According to ML-r²SCAN, a neutral S vacancy in Sc4TiMn2GaS11 in Pnma (S-rich) has a formation enthalpy of 3.11 eV.